Estimated by a model fitted to DFT

## AlSb(111)B (F-43m) on a Mg4Ta2O9(0001) (P-3c1) substrate
ML-estimated r2SCAN+rVV10 results
interfacial work of separation: 1.45 J m-2